Machine-learning estimates, not calculations

We ran ML-estimated r2SCAN+rVV10 on Sr(001) on GeO2(100) (rutile structure) (remark: this method failed a lab check: a work of adhesion's change between two substrates) and found that its work of separation W_sep is 2.41 J/m². When AgAlTe2(110) on top of GaO2H(100) is calculated with ML-estimated r2SCAN+rVV10, the work of separation W_sep is 0.61 J/m². When K2PtS2(011) on top of KF(100) is calculated with ML-estimated r2SCAN+rVV10, the work of separation W_sep is 0.27 J/m². When Y4C5(100) on top of TiIr3(100) is calculated with ML-estimated r2SCAN+rVV10, the work of separation W_sep is 2.94 J/m². When P63/mmc Ta4AlC3(0001) on C2/m TaAs2(20-1) is calculated with ML-estimated r2SCAN+rVV10, the work of separation W_sep is 3.61 J/m². When I4/mmm In(001) on P63/mcm Sc5Si3(0001) is calculated with ML-estimated r2SCAN+rVV10, the work of separation W_sep is 2.16 J/m². We ran ML-estimated r2SCAN+rVV10 on HfC(100) on top of PrOBr(001) (remark: this method failed a lab check: work of separation) and found that its work of separation W_sep is 0.34 J/m². We ran ML-estimated r2SCAN+rVV10 on Fd-3m YIr2(100) on Fm-3m Ar(110) (remark: this method failed a lab check: work of separation) and found that its work of separation W_sep is 0.24 J/m². When NiWO4(120) on top of YTaO4(001) is calculated with ML-estimated r2SCAN+rVV10, the work of separation W_sep is 1.49 J/m². We ran ML-estimated r2SCAN+rVV10 on Tl2PtCl6(110) on top of CdTe(110) and found that its work of separation W_sep is 0.28 J/m². When TaS3(10-1) on top of TaB(001) is calculated with ML-estimated r2SCAN+rVV10, the work of separation W_sep is 1.7 J/m². We ran ML-estimated r2SCAN+rVV10 on trigonal La2O3(0001) on top of LaBr3(10-10) and found that its work of separation W_sep is 0.46 J/m². We ran ML-estimated r2SCAN+rVV10 on Ta(100) on top of Ti4O5(101) and found that its work of separation W_sep is 3.66 J/m². We ran ML-estimated r2SCAN+rVV10 on PtTe2(0001) on top of Ag2F(01-11) and found that its work of separation W_sep is 0.84 J/m². We ran ML-estimated r2SCAN+rVV10 on Fm-3m Al(100) on P63/mmc Ru(10-10) and found that its work of separation W_sep is 4.74 J/m². When P63/mmc Zr(0001) on Cmme Pb2OClF(001) is calculated with ML-estimated r2SCAN+rVV10 (remark: this method failed a lab check: work of separation), the work of separation W_sep is 1.98 J/m². We ran ML-estimated r2SCAN+rVV10 on LaCu2(0001) on top of LaPd3(111) and found that its work of separation W_sep is 2.51 J/m². We ran ML-estimated r2SCAN+rVV10 on LaPt2(111) on top of hexagonal GaN(0001)A (remark: this method failed a lab check: work of separation) and found that its work of separation W_sep is 3.49 J/m². We ran ML-estimated r2SCAN+rVV10 on V3Sb(110) on top of BaAgSb(10-10) (remark: this method failed a lab check: work of separation) and found that its work of separation W_sep is 1.75 J/m². We ran ML-estimated r2SCAN+rVV10 on KLaTe2(0001) on top of Li3Sb(111) and found that its work of separation W_sep is 0.65 J/m². We ran ML-estimated r2SCAN+rVV10 on Pnma Sr3GeO(010) on I41/a CaWO4(001) and found that its work of separation W_sep is 1.05 J/m². We ran ML-estimated r2SCAN+rVV10 on In(110) on top of Nb5Si3(110) and found that its work of separation W_sep is 2.73 J/m². When Fm-3m TiC(100) on I-42m Ag2BaGeS4(001) is calculated with ML-estimated r2SCAN+rVV10 (remark: this method failed a lab check: work of separation), the work of separation W_sep is 0.75 J/m². We ran ML-estimated r2SCAN+rVV10 on MgAu(110) on top of RuO2(100) and found that its work of separation W_sep is 2.49 J/m². We ran ML-estimated r2SCAN+rVV10 on hexagonal Co(10-11) on top of AlB2-type YSi2(10-11) and found that its work of separation W_sep is 3.31 J/m². When CaO2H2(0001) on top of SrCl2(111) is calculated with ML-estimated r2SCAN+rVV10, the work of separation W_sep is 0.22 J/m². We ran ML-estimated r2SCAN+rVV10 on TiSi(210) on top of LiOH(001) (remark: this method failed a lab check: work of separation) and found that its work of separation W_sep is 0.48 J/m². We ran ML-estimated r2SCAN+rVV10 on V(110) on top of Tl(0001) and found that its work of separation W_sep is 2.14 J/m². When HoS(100) on top of AlN(10-10) is calculated with ML-estimated r2SCAN+rVV10 (remark: this method failed a lab check: work of separation), the work of separation W_sep is 1.41 J/m². When P63/mmc Mg(10-10) on Pm-3m TbMg(110) is calculated with ML-estimated r2SCAN+rVV10, the work of separation W_sep is 1.43 J/m². When ScNi2(110) on top of Mo3Te4(10-11) is calculated with ML-estimated r2SCAN+rVV10, the work of separation W_sep is 2.34 J/m². We ran ML-estimated r2SCAN+rVV10 on Pmmn Cu3Al(001) on Fm-3m LiF(100) (remark: this method failed a lab check: work of separation) and found that its work of separation W_sep is 0.42 J/m².